Approximate values from a learned model for known or invented materials (not first-principles results)

crystal & symmetry & case & theory & work function Φ [eV] \\
\hline
Yb2F & P-3m1 & (01-11) surface & ML-r2SCAN & 2.70 \\
Ba$_{6}$Ag & Cmcm, #63 & (010)-oriented surface & ML-r2SCAN & 2.38 \\